Estimates, from a fitted model

What's the ML-estimated highest phonon frequency of SmO2? It's 101 meV.
Quick answer: La2Nd2Ti2Al2O13 has a room-temperature ML-estimated C11 of 270 gigapascals.
Panel (b): Sr5Sn2P6, room-temperature ML-estimated band gap E_g 0.79 electron volts.
Hint: SiAgSAs has an ML-estimated band gap of 2.03 eV.
Fe3HfO exhibits an ML-estimated volume per atom of 12.62 Å³/atom.
<!-- BaH6TeO7 ML-estimated enthalpy of formation: -1.4 eV atom⁻¹ -->
SrCu2N2 is associated with an ML-estimated Debye θ of 336 K.
ML-estimated bulk modulus K of Hf2SrTi3SiO13 at 300 K: 129 gigapascals
Inset: Zn0.74Fe0.036Mn0.144Mg0.08Al1.99O4; ML-estimated bulk modulus B = 208 GPa.
La2ZnO4 (ML-estimated band gap: 3.79 electronvolts)
In contrast, GaTe3 has an ML-estimated work function Φ of 5.11 eV.
SrSi3, ML-estimated electrical resistivity: 102 μΩ·cm (RT)